Estimated by a model fitted to DFT

When rhombohedral MoS2(0001) on a defect chalcopyrite ZnAl2Se4(100) substrate is calculated with estimated r2SCAN+rVV10, the ideal work of separation (W_sep) is 0.2 J/m^2.